{"formula": "a-Ba2Ta2O7 on Ge", "xc": "ML-r2SCAN with hybrid band edges", "remark": "a learned potential made the glass; this method failed a lab check", "conduction-edge offset (Ba2Ta2O7 relative to Ge) [eV]": 2.57}
{"formula": "Bi2AuK3Se6", "sg": "C2/m, no. 12", "xc": "ML-r2SCAN+rVV10", "hole effective mass m_h* [mₑ]": 1.27}
{"formula": "Ag2F(10-10) on top of Si3P4(10-10) (P6_3/m)", "xc": "ML-r2SCAN+rVV10 with HSE06 band edges", "remark": "this method failed a lab check", "φ_Bn [eV]": 0.97}
{"formula": "Al4Ni5Mn7", "sg": "P-43m, no. 215", "case": "Mn and Ni on each other's sites, charge: 0", "xc": "ML-r²SCAN", "formation energy of a close antisite pair [eV]": 0.12}
{"formula": "Li7AsN4", "sg": "P4_2/nmc, no. 137", "xc": "ML-r²SCAN", "remark": "without LO-TO splitting", "highest optical phonon frequency at Γ [1/cm]": 811}
{"formula": "HfNi3Sb21Pt13", "sg": "C2/m, no. 12", "xc": "ML-r²SCAN", "plasma energy ħω_p [eV]": 3.07}
{"formula": "Al3Co2Fe3", "sg": "P4/mmm, no. 123", "case": "Co and Fe on each other's sites, charge: 0", "xc": "ML-r²SCAN", "formation energy of a close antisite pair [eV]": -0.10}
{"formula": "Na3AgW2O8", "sg": "R-3m", "case": "(0001) surface", "xc": "ML-r²SCAN", "IP [eV]": 4.95}
{"formula": "amorphous Si63Y21Sr16 oxynitride with 24% N", "xc": "an ML model of a learned potential", "mass density [g/cm3]": 3.51}
{"formula": "glassy 53Al2O3–41La2O3–6Ta2O5 (mol%)", "xc": "ML-r2SCAN+rVV10", "remark": "a learned potential made the glass", "elastic modulus (E) [GPa]": 98}
{"formula": "PtAuBi4", "sg": "P21/c", "xc": "ML-r2SCAN+rVV10", "bulk modulus K [GPa]": 84}
{"formula": "In2Sc6O", "sg": "P-3m1, no. 164", "xc": "ML-r2SCAN+rVV10", "rigidity modulus [GPa]": 51}
{"formula": "La4IrSn", "sg": "F-43m", "xc": "ML-r²SCAN", "rigidity modulus [GPa]": 19.7}
{"formula": "ReBeF6", "sg": "P-1, no. 2", "xc": "ML-PBEsol+U", "total (electronic + ionic) dielectric constant": 4.57}
{"formula": "Ce2AsOP", "sg": "P3m1", "xc": "ML-r²SCAN", "electron effective mass m* [mₑ]": 11.4}
{"formula": "SnZn3PtNb3", "sg": "R3m, no. 160", "xc": "ML-r²SCAN", "predicted band gap [eV]": 0.00}